To the reader: each result here is what a machine-learned model estimates the named functional would give, not a calculation or measurement. Some random noise has been added.

Modelling silicon with a single Ni interstitial sitting right next to one Ni atom in an interstitial position with estimated HSE06, one finds that the binding energy (neutral pair relative to its separate neutral parts, positive if bound) is about 0.6 eV.
Based on estimated HSE06, the defect-pair binding energy (all species neutral, positive for attraction) for a complex of the vanadium interstitial and the Br_Si substitutional defect at nearest-neighbour separation in silicon is estimated at 1.63 eV.
Result for the Ta_i defect at the interface of SiGe(001) with an overlayer of NiSi2 (fluorite type) (remark: an idealized interface), estimated r2SCAN level, interface segregation energy (referenced to the dopant inside the semiconductor, negative if the best interface site attracts it): -3.1 eV.
For the Cu_i defect attached to the vacancy-centred BV cluster in germanium, estimated HSE06 gives the attachment energy (one extra neutral interstitial joining a neutral cluster, positive if bound) as about 3.43 eV.
With estimated HSE06, the neutral-state binding energy for the nearest-neighbour pair of one Zn atom in an interstitial position and the Pd-on-Si substitution in silicon is about 2.3 eV.
According to estimated HSE06, the total vacancy-dopant binding energy for a vacancy with one C and one S on neighbouring lattice sites in Si (remark: all defects neutral) equals about 3.31 eV.
Turning to a defect pair in LaAlO3 with H on the O sublattice next to Au at an interstitial site, the estimated HSE06 neutral complex binding energy amounts to about 2.34 eV.
The estimated r2SCAN functional places the interfacial dopant segregation energy for LaSe on Si(111) with substitutional Ga at the interface (remark: an idealized interface) at -0.76 eV.
The association energy (energy released on pairing, with all species neutral) for the Ta_i defect and one Mn atom in an interstitial position on neighbouring sites in wurtzite AlN, according to estimated HSE06, is 1.7 eV.
According to estimated r2SCAN, the segregation energy (energy change on moving the dopant from inside the semiconductor to its most stable interface site) for the N_i defect at the amorphous ErLaO3/Si(001) interface (remark: an idealized interface; a learned potential made the glass) equals -2.2 eV.
The relaxed work of separation that estimated r2SCAN+rVV10 assigns to Al-ended V2AlC(0001) (211 MAX structure) coated with Ca(111), with 0.57 ML of O at the boundary (remark: this method has passed no lab check, and failed one on pairs that react) is about 1.5 J/m².
If you need the impurity-modified work of separation for the interface between Pt(111) and fluorite-type SrF2(110) containing 7.1 atoms/nm² of H (remark: not checked against measurements), estimated r2SCAN gives 0.20 J/m².
Estimated HSE06 predicts the interstitial trapping energy (energy before capture minus energy after, neutral charge states throughout) for W at an interstitial site trapped by a single In3V defect in Ge (Fd-3m) to be 2.4 eV.
Estimated work of separation (relaxed, with the impurity staying on whichever surface gives the lower energy) for the Sn(100)/lithium niobate-type LiTaO3(10-10) junction incorporating an amount of Mg equivalent to 1/4 ML (remark: this method failed a lab check: a work of adhesion's change between two substrates) (estimated r2SCAN+rVV10): about 0.93 J/m2.
Applied to an extra Nb atom between lattice sites bound to a complex of one vacancy and four Be on adjoining lattice sites in germanium, estimated HSE06 gives the sequential binding energy (energy with which the preformed neutral cluster holds one further neutral interstitial) as about 1.9 eV.
The estimated HSE06 number for the pair stabilization energy (energy saved by combining two neutral defects into a neutral complex) of a single Bi atom replacing Ge directly beside Li on the Ge sublattice in SiGe, ordered as zinc blende (the real alloy is random) is about 2.3 eV.
As for the V_P defect immediately neighbouring Ni at a site normally held by In in InP (F-43m), the neutral-pair binding energy (positive when the pair is more stable than its separate neutral parts) with estimated HSE06 comes out at 0.72 eV.
Within the estimated r2SCAN approximation, the dopant segregation energy (best interface site relative to the semiconductor interior, negative if the interface is preferred) for one Sc atom in an interstitial position in the interfacial region of Zn/Ge(001) (remark: an idealized interface) takes the value -2.80 eV.
